Surrogate-model predictions

1. monoclinic HfO2 (space group P21/c), F on O's site next to interstitial Ni: surrogate HSE binding energy (positive if they attract) (F_O(+1) + Ni_i(+2) → F_O–Ni_i(+3)) -0.46 eV
2. 4H-silicon carbide, arsenic on the silicon site neighboring oxygen on the silicon site: ML-HSE binding energy (positive if they attract) (As_Si(+1) + O_Si(-2) → As_Si–O_Si(-1)) 1.55 eV